{"formula": "NiPdSi2 (100)", "sg": "#31", "xc": "ML-r2SCAN", "vacuum work function [eV]": 4.8}
{"formula": "LaRu2Si2N (110)", "sg": "#139", "xc": "ML-r2SCAN", "vacuum work function [eV]": 3.8}
{"formula": "Ba4Zn6F19 (110)", "sg": "#197", "xc": "ML-r2SCAN", "vacuum work function [eV]": 3.6}
{"formula": "Ru2TaSn (213)", "sg": "#139", "xc": "ML-r2SCAN", "vacuum work function [eV]": 4.1}
{"formula": "Ac2AgGa (331)", "sg": "#225", "xc": "ML-r2SCAN+rVV10", "vacuum work function [eV]": 3.0}
{"formula": "MnPd2In2 (0001)", "sg": "#164", "xc": "ML-r2SCAN", "vacuum work function [eV]": 4.2}
{"formula": "V2CoRh6 (010)", "sg": "#69", "xc": "ML-r2SCAN", "vacuum work function [eV]": 4.7}
{"formula": "MgNi2Bi (10-10)", "sg": "#147", "xc": "ML-r2SCAN+rVV10", "vacuum work function [eV]": 4.0}
{"formula": "In4SbS8", "sg": "Cm", "case": "(010) surface", "xc": "ML-r2SCAN", "vacuum work function [eV]": 5.7}
{"formula": "Ta2FeB2 (011)", "sg": "#71", "xc": "ML-r2SCAN", "vacuum work function [eV]": 4.1}
{"formula": "RhBi3", "sg": "Pnma", "case": "(101) surface", "xc": "ML-r2SCAN+rVV10", "vacuum work function [eV]": 4.0}
{"formula": "La6Sm2Ti3InFe4 (010)", "sg": "#35", "xc": "ML-r2SCAN+rVV10", "vacuum work function [eV]": 2.8}
{"formula": "Y3N", "sg": "P42/mmc", "case": "(210) surface", "xc": "ML-r2SCAN", "vacuum work function [eV]": 2.9}
{"formula": "LaP2C2 (001)", "sg": "#127", "xc": "ML-PBEsol", "vacuum work function [eV]": 3.9}
{"formula": "TaSb2O9 (10-11)", "sg": "#176", "xc": "ML-r2SCAN", "vacuum work function [eV]": 6.9}
{"formula": "Sc3PdAg2 (221)", "sg": "#123", "xc": "ML-r2SCAN", "vacuum work function [eV]": 3.4}